Estimates, from a fitted model

# ML-estimated energy gap [electronvolts]; ML-estimated volume modulus [GPa]; ML-estimated highest phonon frequency [cm⁻¹]; ML-estimated volume per atom [Å³]; ML-estimated Debye temperature [kelvins]
KHoCdTe₃ = 1.79 22.5 169 33.9 152
Dy₂SiTe₅ = 0.80 41.4 340 29.8 184
Cl₂Se₁.₂Te₀.₈O = 2.31 15.3 809 24.9 162
Ca₂ErTe₄Tl = 1.51 33.9 177 32.8 177
Sr₃GaSe₄Cl = 3.02 40.7 290 27.2 228
Cs0.02KNa1.98Sb = 1.08 21.4 152 29.5 237
Ti0.7Sn0.3S2 = 0.85 41.9 373 20.3 294
K₂Ca₂S₂.₉₅Mo₀.₀₅O₁₂ = 4.66 34.6 1226 14.64 361
Bi₁.₄Sb₀.₆Te₄Pb = 0.21 39.6 142 32.9 158
Li0.2Zn0.18Ge1.82Al0.8N3 = 3.60 149 879 12.10 612
Zr₀.₉₂Cu₀.₀₈O₂ = 3.53 180 753 11.50 548
Rb2Mg3(SiS4)2 = 4.22 29.1 583 24.2 280
Sr₂Co₀.₁₅Ta₀.₈₅O₄ = 2.96 117 795 14.41 393
In₀.₄₈Ga₁.₅₂HgSe₄ = 1.86 38.8 268 25.9 195
KAs3S7 = 2.33 14.8 444 25.1 194
RbMnCr₄S₂O₁₂ = 2.69 75 1083 12.98 438
Cl₆Cs₂DyLi = 7.37 22.7 280 29.0 194
Cd₀.₁₄Ga₀.₈₆Sb₀.₈Te₀.₂ = 0.83 54 236 29.0 238
Mg3.3504Be0.1396Y0.01Sb2 = 0.87 40.4 296 25.4 236
Al₁.₉₈CuFe₀.₀₂O₄ = 2.76 201 786 9.41 695
Ba₃Tm₂SiS₈ = 3.09 52 534 25.4 254
K0.85Tl0.15InTe2O6 = 3.88 41.3 746 16.24 259
Li₀.₆Ti₀.₂Co₀.₈O₂ = 1.39 135 671 9.31 548
Sc₇Cd₂Ag₉Se₁₇ = 1.24 61 253 22.5 210
Al₂Ag₂Bi₂S₃I₈ = 1.66 17.6 439 34.0 127
CuSn₀.₉₅Zr₀.₀₅IrS₄ = 0.97 94 384 18.68 289
SrEuSn2S6 = 1.47 49.3 344 23.9 253
BiHg4As0.83Br5.17 = 2.00 22.4 228 30.6 116
BeSnAs₁.₂P₀.₈ = 1.30 72 578 21.0 370
GeBrO = 3.81 17.3 770 23.0 185
Ca₄.₉Mg₀.₁V₃O₁₂F (P6₃/m) = 4.21 83 941 13.50 487
BiKLi₂Se₃ = 1.41 21.6 322 25.7 183